Learned estimates of DFT results for possibly hypothetical materials (not first-principles results)

Compound	Symmetry	Theory	Result
GeBPO5	P2_12_12_1	ML-r2SCAN + spin-orbit coupling	spin splitting of the valence band 0.09 meV
ScPt2B	Pnma	ML-r2SCAN	√⟨v_F²⟩ 3.97 ×10⁵ m/s